Estimates, from a fitted model

Each compound, then its ML-estimated heat conductivity [W/(cm K)]
Dy2CdSnSb2As2, 0.041
CrSnTe3, 0.012
Hg0.43Mg0.57Se, 0.009
Cu0.8536Ti0.0264Ag0.1InTe2, 0.021
Cd0.91Hg0.09O, 0.037
AlLi5Te4 [P21/m, no. 11], 0.018
PtBr2 [Pmmm], 0.043
Ho3Al5O12 [Ia-3d], 0.09